Machine-learning estimates, not calculations

formula & functional & remark & work of separation [J/m²] \\
\hline
Pm-3m NiAl(110) on I-42d AgGaSe2(101) & estimated r2SCAN+rVV10 & this method failed a lab check: work of separation & 1.44 \\
cubic scandium dodecaboride (111) on a face-centered cubic silver(111) substrate & estimated r2SCAN+rVV10 & - & 2.35 \\